Predictions of a model fitted to DFT (not simulated directly)

[ML-r2SCAN+rVV10] a-Si–Ca–O–N (29 at.% Si, 13.7 at.% Ca, 28.7 at.% O and 28.7 at.% N) (remark: a learned potential made the glass): mass density (ρ) = 2.9 g/cm^3
[ML-DFT-r2SCAN] a-ZrGe (atomic ratio Zr:Ge = 29:71) (remark: a learned potential made the glass): mass density (ρ) = 6.4 g/cm^3
[ML-r2SCAN+rVV10] a-B–Al–Ge–O (22.7 at.% B, 15.9 at.% Al, 1.2 at.% Ge and 60.2 at.% O) (remark: a learned potential made the glass): mass density (ρ) = 2.4 g/cm^3
[ML-r2SCAN+rVV10] a-Hf–W–Nb–O (12.2 at.% Hf, 9 at.% W, 7.8 at.% Nb and 71 at.% O) (remark: a learned potential made the glass): mass density (ρ) = 6.3 g/cm^3